Estimates, from a fitted model

# ML-estimated energy gap [electronvolts]; ML-estimated volume per atom [Å³]; ML-estimated Vickers hardness [gigapascals]; ML-estimated thermal conductivity [W m⁻¹ K⁻¹]; ML-estimated Debye temperature [K]
Al1.68Sb0.32Se0.003: 0.93, 20.8, 2.67, 22.6, 345
barium zinc sulfide (BaZnS2): 3.40, 24.4, 2.52, 1.41, 280
RbCa0.99Yb0.01Cl0.75Br2.25: 6.55, 34.0, 0.356, 0.93, 175
potassium beryllium lead chloride (K2Be2PbCl8): 4.74, 25.8, 0.78, 0.64, 186
Ce8Bi2S15: 1.37, 24.6, 2.74, 0.84, 269
lutetium dysprosium vanadium oxide (Lu0.3Dy0.7VO4): 3.63, 13.30, 6.8, 6.5, 411
orthorhombic gadolinium scandium selenide (Gd1.3Sc0.7Se3) [Cmcm, orthorhombic]: 1.15, 24.4, 2.62, 1.11, 244
Bi3BMoO9: 2.69, 13.71, 4.27, 1.18, 278
yttrium europium rhodium oxide (Y1.7Eu0.3Rh2O7): 0.85, 11.71, 12.7, 3.37, 466
magnesium terbium copper selenide (MgTbCuSe3): 1.92, 22.0, 2.34, 1.08, 243
Rb2SnGeBr6: 2.09, 36.3, 0.77, 0.435, 136
erbium cerium lead sulfide (ErCePbS4): 1.48, 24.1, 2.35, 0.90, 249
indium gallium mercury selenide (In1.7Ga0.3HgSe4): 1.48, 27.6, 1.61, 1.05, 176
ScHO [F-43m]: 4.22, 10.26, 7.5, 9.5, 675
rhombohedral MgC0.94Cr0.06O3 [R-3c, rhombohedral]: 4.74, 9.33, 4.69, 7.9, 699
monoclinic thulium tantalum oxide (TmTaO4) [C2/c, monoclinic]: 5.10, 12.02, 5.0, 2.97, 409